| Compound | Space group | Functional | Result |
|---|---|---|---|
| intermetallic MgAl5Sn4 | P4/mmm, #123 | ML-r²SCAN | intensity reflection coefficient at 650 nm 85.5 % |
| intermetallic Ag4RhIn2 | C2/m, #12 | ML-r²SCAN | elastic constant C66 40.3 GPa |
| intermetallic Mn3Pt2Au3 | P-62m, #189 | ML-r²SCAN | interconnect figure of merit ρλ 19.6 ×10⁻¹⁶ Ω m² |
| Fe5B2Bi | I4/mcm, #140 | ML-r²SCAN | elastic constant C12 77 GPa |